compound & space group & system & method & defect's deepest level, from the nearer band edge [eV] \\
\hline
Hg₂Ga₂Te₂S₃ & #164 & mercury-site copper & ML-r2SCAN+rVV10, against HSE06's band edges & 0.56 \\
Al₂WO₆ & #162 & hydrogen interstitial defect & ML-r2SCAN, against HSE06's band edges & 0.70 \\
magnesium zirconium trioxide (MgZrO₃) & #161 & aluminum interstitial defect & ML-r2SCAN, against HSE06's band edges & 1.42 \\
aluminium arsenide (AlAs) & #186 & germanium interstitial defect & ML-r2SCAN, against HSE06's band edges & 0.95 \\